Machine-learning estimates, not calculations

| crystal | method | separation work [J/m²] |
|---|---|---|
| orthorhombic Ru5Si3(010) on an anti-ThCr2Si2-type Gd2BiO2(001) substrate | estimated r2SCAN+rVV10 | 3.25 |